Estimated by a model fitted to DFT

ML-HSE06 run on bixbyite Sc2O3, complex of a Mg atom occupying a Sc lattice site and a W atom occupying a Sc lattice site finished: binding energy (positive if they attract) (Mg_Sc(-1) + W_Sc(+1) → Mg_Sc–W_Sc(0)) = 0.35 eV
ML-predicted HSE06 run on ZnTe, complex of a Cu atom occupying a Zn lattice site and a F atom occupying a Te lattice site finished: binding energy (positive if they attract) (Fermi level at the valence band's top) = 0.37 eV
ML-estimated HSE06 run on wurtzite ZnO (space group P63mc), Mo on Zn's site next to Y on Zn's site finished: binding energy (positive if they attract) (between neutral defects) = -0.08 eV
estimated HSE06 run on monoclinic HfO2 (space group P21/c), As on O's site next to interstitial Be finished: binding energy (positive if they attract) (As_O(+5) + Be_i(+2) → As_O–Be_i(+7)) = -1.54 eV
ML-HSE06 run on cuprite Cu2O, complex of a Nb atom occupying a Cu lattice site and a Si atom occupying a Cu lattice site finished: binding energy (positive if they attract) (Nb_Cu(+2) + Si_Cu(+1) → Nb_Cu–Si_Cu(+3)) = -0.93 eV
ML-predicted HSE06 run on monoclinic Ga2O3, complex of a Lu atom occupying a Ga lattice site and a N atom occupying an O lattice site finished: binding energy (positive if they attract) (Fermi level at the host's own trapped hole's level) = -0.8 eV
estimated HSE06 run on zinc-blende SiGe, complex of a Ge vacancy and a C interstitial, an ordered alloy finished: binding energy (positive if they attract) (v_Ge(0) + C_i(0) → v_Ge–C_i(0)) = 3.12 eV
ML-predicted HSE06 run on α-quartz SiO2, complex of a Sb atom occupying a Si lattice site and an O vacancy finished: binding energy (positive if they attract) (between neutral defects) = 2.5 eV